Estimated by a model fitted to DFT

ML-r²SCAN+rVV10 gives α-Co2Si(100) on WC-type ZrTe(10-11) a work of separation of 3.67 J/m².

ML-r²SCAN+rVV10 gives rutile-type IrO2(101) on orthorhombic Y4C5(110) a work of separation of 3.25 J/m².

ML-r²SCAN+rVV10 gives tetragonal MoO2(001) on face-centered cubic Au(111) a work of separation of 1.4 J/m².

ML-r²SCAN+rVV10 predicts that cubic LaPt2(100) on cubic LaS(100) has a work of separation of 1.66 J/m².

ML-r²SCAN+rVV10 gives trigonal MgBe2N2(10-11) on orthorhombic RuAs2(010) a work of separation of 0.7 J/m².

ML-r²SCAN+rVV10 predicts that the interface between Hf(0001) and MoN(10−10) (remark: this method has passed no lab check, and failed one on pairs that react) has a work of separation of 4.33 J/m².

ML-r²SCAN+rVV10 gives cubic YIr2(100) on hexagonal Nb2AlC(0001) a work of separation of 4.84 J/m².

ML-r²SCAN+rVV10 gives cubic Co2MnGa(110) on monoclinic Nb6C5(021) a work of separation of 3.5 J/m².

ML-r²SCAN+rVV10 gives Zn(0001) on BaF2(111) (fluorite structure) (remark: this method failed a lab check: a work of adhesion's change between two substrates) a work of separation of 0.36 J/m².

ML-r²SCAN+rVV10 gives Cu3Au-type NbIr3(111) on cubic BaF2(111) (remark: this method failed a lab check: work of separation) a work of separation of 0.83 J/m².

ML-r²SCAN+rVV10 predicts that P63/mmc MnSb(10-10) on P42/mmc PtS(101) (remark: this method failed a lab check: work of separation) has a work of separation of 1.33 J/m².

ML-r²SCAN+rVV10 gives Ni(001) on ZnTiO3(0001) (ilmenite structure) (remark: this method failed a lab check: a work of adhesion's change between two substrates) a work of separation of 1.36 J/m².

ML-r²SCAN+rVV10 predicts that P63/mcm Zr5Al3C(0001) on Fm-3m Pt(100) has a work of separation of 5.6 J/m².

ML-r²SCAN+rVV10 gives rhombohedral NaTmS2(10-14) on rhombohedral MoS2(0001) a work of separation of 0.34 J/m².

ML-r²SCAN+rVV10 predicts that hexagonal AuSn(10-10) on hexagonal Ta2GaC(0001) has a work of separation of 3.18 J/m².

ML-r²SCAN+rVV10 gives tetragonal InBi(001) on C-type Lu2Si2O7(010) (remark: this method failed a lab check: work of separation) a work of separation of 0.52 J/m².

ML-r²SCAN+rVV10 gives hexagonal Zr(0001) on hexagonal Ti(10-11) a work of separation of 3.92 J/m².

ML-r²SCAN+rVV10 predicts that orthorhombic Nb2C(011) on orthorhombic CaSnO3(010) (remark: this method failed a lab check: work of separation) has a work of separation of 3.06 J/m².

ML-r²SCAN+rVV10 predicts that the interface between La(111) and HfN(110) (remark: this method has passed no lab check, and failed one on pairs that react) has a work of separation of 3.14 J/m².

ML-r²SCAN+rVV10 predicts that L12 TmIn3(100) on tetragonal PrOI(001) (remark: this method failed a lab check: work of separation) has a work of separation of 0.36 J/m².

ML-r²SCAN+rVV10 predicts that the interface between Zr(0001) and Nb2O5(100) (remark: this method failed a lab check: a work of adhesion's change between two substrates) has a work of separation of 4.26 J/m².

ML-r²SCAN+rVV10 predicts that P4/mmm MnIr(101) on I4/m Ti5Se4(110) has a work of separation of 2.02 J/m².

ML-r²SCAN+rVV10 gives Fm-3m Ag(100) on Cmcm TaB(111) a work of separation of 2.73 J/m².

ML-r²SCAN+rVV10 gives cubic BaSnO3(100) on rhombohedral CaCO3(10-14) a work of separation of 0.93 J/m².

ML-r²SCAN+rVV10 gives fcc Cu(100) on TiSi2(021) [Cmcm] a work of separation of 3.03 J/m².

ML-r²SCAN+rVV10 gives Fm-3m AgBr(100) on F-43m CdS(100) a work of separation of 0.82 J/m².

ML-r²SCAN+rVV10 gives orthorhombic CuTe(001) on PbFCl-type NdSF(001) (remark: this method failed a lab check: work of separation) a work of separation of 0.3 J/m².

ML-r²SCAN+rVV10 gives tetragonal FePt(001) on CsCl-type HoMg(100) a work of separation of 4.02 J/m².

ML-r²SCAN+rVV10 predicts that 413 MAX phase AlTi4N3(0001) on rhombohedral RbHoSe2(11-20) (remark: this method failed a lab check: work of separation) has a work of separation of 1.71 J/m².

ML-r²SCAN+rVV10 gives hexagonal ZrNi3(10-10) on tetragonal AgGaS2(110) (remark: this method failed a lab check: work of separation) a work of separation of 2.43 J/m².

ML-r²SCAN+rVV10 predicts that cubic LaS(100) on monoclinic Ga2O3(100) (remark: this method failed a lab check: work of separation) has a work of separation of 0.97 J/m².

ML-r²SCAN+rVV10 predicts that tetragonal Nb4N5(001) on tetragonal CoPt(001) has a work of separation of 2.73 J/m².